Machine-learned estimates follow: all values approximate what the named method would give, and none is a calculation or measurement. Some random noise has been added.

Applied to the C-on-O substitution in the first coordination shell of the vanadium-on-Ge substitution in quartz-type GeO2, ML-estimated HSE06 gives the binding energy (energy released when two neutral defects form a neutral pair) as 2.63 eV.
For the binding energy (cost of moving the two defects far apart, all species neutral) of AlAs (F-43m) with the As monovacancy sitting right next to the Fe-on-Al substitution, ML-estimated HSE06 yields 0.9 eV.
The value we adopt for the ML-estimated r2SCAN bulk-to-interface segregation energy of Cr on Si(001) with Al at a site normally held by Si at the interface (remark: an idealized interface) is about -1.3 eV.
For ZnSe (F-43m) with Mn at an interstitial site sitting right next to the Nb_i defect, the binding energy (cost of moving the two defects far apart, all species neutral) expected from ML-estimated HSE06 is about 2.4 eV.
If you need the pair binding strength (energy by which the neutral pair lies below its separate neutral constituents) for the Zr interstitial as a nearest neighbour of P at a site normally held by Si in SiGe (F-43m), ML-estimated HSE06 gives 0.6 eV.
With exchange and correlation described by ML-estimated r2SCAN, the interfacial segregation energy (energy at the preferred interface site, taking the semiconductor interior as zero) for substitutional Be on the Si site in the interfacial region of PtTe2 (relaxed from COD 1537197)/Si(110) (remark: an idealized interface) is about -1.8 eV.
Density functional theory with ML-estimated HSE06 puts the neutral-state binding energy for the N_i defect and one Zr atom in an interstitial position on neighbouring sites in HfZrO4 at 4.58 eV.
If ML-estimated r2SCAN is used for the amorphous Al0.9Mg0.1O1.45/SiGe(001) interface with an extra Ti atom between lattice sites (remark: an idealized interface; a learned potential made the glass), the resulting segregation energy per atom (most stable interface position minus a position inside the semiconductor) is -2.3 eV.
The ML-estimated HSE06 prediction for the defect-defect binding energy of Mn substituting for Si in the first coordination shell of substitutional B on the Ge site in SiGe (F-43m) (remark: all defects neutral) is 0.11 eV.
For the vacancy-dopant cluster Ga3SV in silicon (remark: all defects neutral), the total vacancy-dopant binding energy expected from ML-estimated HSE06 is 6.5 eV.
For the Cr(110)-on-niobium monoxide-type NbO(110) interface carrying 2.7e14 atoms/cm² of H (remark: not checked against measurements), the interfacial work of separation expected from ML-estimated r2SCAN is 3.3 J/m².
What does ML-estimated HSE06 give for the total vacancy-dopant binding energy of a vacancy with two Bi and two In on neighbouring lattice sites in germanium (remark: all defects neutral)? 5.4 eV.
